All results below come from a machine-learned surrogate that estimates what the named method would give; none is a calculation or measurement. Some random noise has been added.

For a pair of adjacent defects in silicon comprising Ti on the Si sublattice and the Zn_i defect (remark: all defects neutral), ML-estimated HSE06 gives the defect-pair binding energy as 3.17 eV.
Turning to a single Pd interstitial and a substitutional La atom side by side in Ge, the ML-estimated HSE06 neutral binding energy (referenced to the two isolated neutral defects, positive if pairing is favoured) amounts to about 2.3 eV.
The table lists the ML-estimated HSE06 pair stabilization energy (energy saved by combining two neutral defects into a neutral complex) for one Cl atom in an interstitial position immediately neighbouring a single B atom replacing Ge in Ge (Fd-3m) as 0.9 eV.
At the ML-estimated HSE06 level, the binding energy for a pair of adjacent defects in Si comprising Zn at a site normally held by Si and an interstitial F atom (remark: all defects neutral) is 1.5 eV.
